A fitted model's guesses for possibly hypothetical materials (not simulated directly)

Compound & Symmetry & Case & Method & Remark & Result \\
\hline
BaAu2 & I41/amd & (100) surface & an ML model of the study of adsorption in HSE06+D4 (starting from r2SCAN's structures) & - & adsorption energy of H by HSE06+D4 -0.01 eV \\
amorphous SiO$_{2}$/HfO$_{2}$ with a mixed-oxide dipole layer (50% Sn, 50% Sc) & - & - & ML-DFT (r2SCAN) & a learned potential made the glass; this method failed a lab check; the HfO2 is largely crystalline & threshold shift -0.101 V \\
a-Hf$_{16.7}$Al$_{12.8}$Si$_{6}$O$_{64.5}$ & - & - & ML-r2SCAN+rVV10 & a learned potential made the glass & Young's modulus 134 GPa \\
orthorhombic perovskite-type YAlO$_{3}$(001) with a Ni(111) overlayer & - & - & ML-r2SCAN+rVV10 with HSE06 band edges & - & electron barrier 3.55 eV \\
hafnium oxysulfide (1 0 0) & P2$_{1}$3 & - & ML-DFT (r2SCAN) & - & surface energy 1.24 J/m2 \\
ZnIrMgSc & P-6m2 & - & ML-DFT (r2SCAN) & - & bulk modulus 106 GPa \\
CoTlRhS4 & P4122 & - & ML-DFT (r2SCAN) & - & formation energy -0.43 eV/atom \\
amorphous Sb67Mo11Se22 & - & - & ML-r2SCAN+rVV10 & a learned potential made the glass & formation energy -0.03 eV/atom \\
Sn$_{2}$MgS$_{4}$ & P6$_{3}$mc & - & ML-hybrid DFT (HSE06) & - & predicted band gap 0.61 eV \\
LaNi3 on Ge(110) & - & - & ML-DFT (r2SCAN) & - & interface energy -0.95 J/m² \\
a-Si$_{27.9}$Al$_{5.3}$Li$_{2.1}$O$_{64.7}$ & - & - & ML-r2SCAN+rVV10 & a learned potential made the glass & formation energy -2.98 eV/atom \\
Rb3VO3S & P21/m & interstitial H & ML-r2SCAN with HSE06 band edges & further charges may be stable & transition level above valence band (0/-1) 3.62 eV \\